Surrogate-model predictions

Task: estimate the ML-r2SCAN+rVV10 result for Im3̄m Ra(110) covered by Cmcm CaTi₂O₄(001).
Answer: work of separation (WoS) 0.78 J/m²